Rough figures, taken from calculations and perturbed at random.

System: a (10-13) GB in Ru (configuration 2) with the two Ru atoms at the expanded and compressed sites removed; functional: approximate r2SCAN (Ansatz, on a learned potential's structure, mesh ang: 32); ΔE_seg per defect: about -1.09 eV.
Result for a (10-12) grain boundary in Ru with interstitial O at site 1, approximate LDA (Quantum ESPRESSO, on a learned potential's structure) level, ΔE_seg per defect: about -1.90 eV.
Evaluating the ΔE_seg per defect for the Σ17(410) Mo GB with B_i at site 1 with approximate LDA (Quantum ESPRESSO, on a learned potential's structure) gives about -3.72 eV.
Question: For a Σ11(113) grain boundary in Cu with C in hole 1 and S for its roomy atom, what is the ΔE_seg per defect in approximate r2SCAN (Ansatz, relaxing)? Answer: -0.1 eV.
Modelling a Σ5(210) grain boundary in Ir with O in hole 1 with approximate r²SCAN, one finds that the ΔE_seg per defect is about -1.8 eV.
Result for a Σ3(111) boundary in molybdenum containing an interstitial sulfur impurity at site 1, approximate r2SCAN (VASP, on a learned potential's structure, cutoff ev: 450, mesh ang: 32, semicore: True) level, ΔE_seg per defect: -2.38 eV.
We consider a Σ3(111) grain boundary in Mo with O in hole 1 and S in hole 3 and its roomy atom taken out, for which the approximate r2SCAN (Ansatz, on a learned potential's structure, mesh ang: 32) ΔE_seg per defect is about -2.44 eV.
In approximate LDA (Quantum ESPRESSO, on a learned potential's structure, mesh ang: 32), the ΔE_seg per defect associated with the S-doped Ru (10-12) GB (substitutional, loose site) is about -0.8 eV.
Method: approximate r2SCAN (Ansatz, on a learned potential's structure, mesh ang: 32); property: ΔE_seg per defect; structure: a Mo Σ13(510) GB with S substituted for Mo at the open site; value: about -1.28 eV.
The approximate r2SCAN (VASP, on a learned potential's structure, mesh ang: 27) result for the ΔE_seg per defect of a Σ5 twist (100) grain boundary in Cu with its roomy atom taken out is -0.50 eV.
For a Σ19(331) boundary in rhodium with oxygen occupying interstitial position 1, approximate r2SCAN (VASP, on a learned potential's structure, grain ang: 15, mesh ang: 32, relaxed ang: 10) gives the ΔE_seg per defect as about -2.01 eV.
The ΔE_seg per defect that approximate r2SCAN (VASP, on a learned potential's structure, cutoff ev: 450, mesh ang: 32, semicore: True) assigns to a (10-13) grain boundary in Ru with interstitial O at site 1 is about -0.34 eV.
System: a Σ27(115) grain boundary in Cu with O in hole 1; functional: approximate r2SCAN (Ansatz, on a learned potential's structure, mesh ang: 32); ΔE_seg per defect: about -1.02 eV.
With the approximate r²SCAN functional, the ΔE_seg per defect for a Σ13(134) grain boundary in Cu with S in hole 1 works out to -0.77 eV.
For a Σ5(310) grain boundary in Cu with Si for its tight atom, approximate r²SCAN gives the ΔE_seg per defect as about -0.1 eV.
